A fitted model's guesses for real and hypothetical materials.

Within ML-r2SCAN meta-GGA, a-ZrO2 with a BiTa overlayer (remark: a learned potential made the glass; this method failed a lab check) is found to have an effective work function of 4.28 eV.
a-ZrO2 with a PdNb overlayer was studied in ML-r2SCAN meta-GGA (remark: a learned potential made the glass; this method failed a lab check), where its effective work function equals 4.13 eV.
Within ML-r2SCAN meta-GGA, PdMo on amorphous ZrO2 with 2 O/nm² between them (remark: a learned potential made the glass; this method failed a lab check) is found to have an effective work function of 4.43 eV.
Within ML-r2SCAN meta-GGA, Sr3Tc on amorphous ZrO2 (remark: a learned potential made the glass; this method failed a lab check) is found to have an effective work function of 3.54 eV.
Within ML-r2SCAN meta-GGA, a-SiO2 with an AlW overlayer (remark: a learned potential made the glass; this method failed a lab check) is found to have an effective work function of 3.98 eV.
Within ML-r2SCAN meta-GGA, a-HfSiO4 with a Mg3Sn overlayer, with 4.5 interfacial O atoms per nm² (remark: a learned potential made the glass; this method failed a lab check) is found to have an effective work function of 3.78 eV.
Within ML-r2SCAN meta-GGA, GaPb on amorphous ZrO2 (remark: a learned potential made the glass; this method failed a lab check) is found to have an effective work function of 4.09 eV.
a-HfO2 with a Ta3Ca overlayer, with 2 interfacial O atoms per nm² was studied in ML-r2SCAN meta-GGA (remark: a learned potential made the glass; this method failed a lab check), where its effective work function equals 3.37 eV.
Within ML-r2SCAN meta-GGA, a-HfO2 with a PtRu overlayer, with 2 interfacial O atoms per nm² (remark: a learned potential made the glass; this method failed a lab check) is found to have an effective work function of 5.11 eV.
IrTc on amorphous HfO2 with 7 O/nm² between them was studied in ML-r2SCAN meta-GGA (remark: a learned potential made the glass; this method failed a lab check), where its effective work function equals 5.43 eV.
a-Al2O3 with a Ti3Nb overlayer, with 2 interfacial O atoms per nm² was studied in ML-r2SCAN meta-GGA (remark: a learned potential made the glass; this method failed a lab check), where its effective work function equals 3.77 eV.
a-Al2O3 with a crystalline MoAlN2 overlayer, with 2 interfacial O atoms per nm² was studied in ML-r2SCAN meta-GGA (remark: a learned potential made the glass; this method failed a lab check), where its effective work function equals 4.09 eV.
Within ML-r2SCAN meta-GGA, Ru3Zn on amorphous HfO2 (remark: a learned potential made the glass; this method failed a lab check) is found to have an effective work function of 4.18 eV.
Within ML-r2SCAN meta-GGA, Ti3In on amorphous HfO2 (remark: a learned potential made the glass; this method failed a lab check) is found to have an effective work function of 3.61 eV.
crystalline NiRh on amorphous Al2O3 was studied in ML-r2SCAN meta-GGA (remark: a learned potential made the glass; this method failed a lab check), where its effective work function equals 4.98 eV.
a-Al2O3 with a crystalline NbZrN2 overlayer was studied in ML-r2SCAN meta-GGA (remark: a learned potential made the glass; this method failed a lab check), where its effective work function equals 4.08 eV.